Machine-learning estimates, not calculations

estimated r²SCAN+rVV10 gives Ca4P2O(001) on top of Ba2PdF6(100) a work of separation (WoS) of 1.3 J m⁻².